Estimated by a model fitted to DFT

Compound	Theory	Remark	Work of separation [J m-2]
I4/mmm NbPd3(112) on I-42d CaGeN2(100)	ML-estimated r2SCAN+rVV10	this method failed a lab check: work of separation	3.08
F-43m ZnSe(111)B on P63/mmc WS2(0001)	ML-estimated r2SCAN+rVV10	-	0.3
Nb (110)/YZn (110) junction	ML-estimated r2SCAN+rVV10	-	2.93
BaF2 (111)/GdNbO4 (010) junction	ML-estimated r2SCAN+rVV10	-	0.76
Fm-3m LiBr(110) on Pnma SrTa2O6(100)	ML-estimated r2SCAN+rVV10	-	1.05
AlNbO4 (001)/monoclinic Ga2O3 (100) junction	ML-estimated r2SCAN+rVV10	-	0.89
LuPd (110)/TaMoN (001) junction	ML-estimated r2SCAN+rVV10	-	1.91
WC (10-10)/Si2N2O (110) junction	ML-estimated r2SCAN+rVV10	this method failed a lab check: work of separation	1.81
ZrAl3 (001)/SrPd2 (110) junction	ML-estimated r2SCAN+rVV10	-	3.23
LaOS (110)/AgCu2PS4 (010) junction	ML-estimated r2SCAN+rVV10	-	0.74
Pnma FeB(001) on P42/mnm Ti2N(110)	ML-estimated r2SCAN+rVV10	-	4.24
Bi4Se3 (0001)/B (10-11) junction	ML-estimated r2SCAN+rVV10	this method failed a lab check: work of separation	2.11